Estimated by a model fitted to DFT

crystal  theory  remark  work of separation [J/m²]
WC(11-20) (P-6m2) on a CdSe(0001)A (P6₃mc) substrate  estimated r2SCAN+rVV10  this method failed a lab check: work of separation  1.5
Ta₂B(101) (I4/mcm) on a Zn(0001) (P6₃/mmc) substrate  estimated r2SCAN+rVV10  -  3.2
SrBi₂Ta₂O₉(100) (Cmc2₁) on a SnF₃(100) (Fm-3m) substrate  estimated r2SCAN+rVV10  -  0.8
LaSn₃(100) (Pm-3m) on a WC(10-10) (P-6m2) substrate  estimated r2SCAN+rVV10  -  2.6
ZrN(100) (Fm-3m) on a LiC(101) (Immm) substrate  estimated r2SCAN+rVV10  this method failed a lab check: work of separation  1.3
BaAu₂P₄(001) (Fddd) on a BN(0001) (P6₃/mmc) substrate  estimated r2SCAN+rVV10  -  0.3
LiNbO₂(0001) (P6₃/mmc) on a Ba₅Nb₄O₁₅(0001) (P-3m1) substrate  estimated r2SCAN+rVV10  -  2
BaPd(010) (Cmcm) on an Y₂C(10-14) (R-3m) substrate  estimated r2SCAN+rVV10  -  0.9